Estimates for ideal, clean interfaces

{"compound": "SiC(111)B [F-43m]/SrAl4O7(110) stack", "method": "surrogate r²SCAN+rVV10", "work of interfacial separation [J m-2]": 2.45}
{"compound": "IrGe(001)/Sr3Ti2O7(001) stack", "method": "surrogate r²SCAN+rVV10", "remark": "this method failed a lab check: work of separation", "work of interfacial separation [J m-2]": 1.06}